film of MgIr<sub>2</sub> on BP(001); ML-r²SCAN; interfacial energy σ: 1.04 J/m²
Ca<sub>8</sub>As<sub>2</sub>S<sub>5</sub> (P2<sub>1</sub>/c, no. 14); ML-r²SCAN+rVV10; electron effective mass m*: 0.54 mₑ